Estimates, from a fitted model

# ML-estimated band gap [eV]; ML-estimated melting point [K]
Rb3LaY3O3F9 7.20 1507
NaGeBr3 3.17 484
Cu2.03Zn1.04Ge0.66Si0.31Te0.4Se3.6 1.45 1130
Sr2V1.99P0.01Pb3O15 2.38 1247
PrTaO4 (praseodymium orthotantalate) 4.40 2146
Nd4GaAlS9 (P41212) 2.74 1561
Hg3Rh2(SCl4)2 2.25 704
Ti4.8Te0.2O9 2.39 1911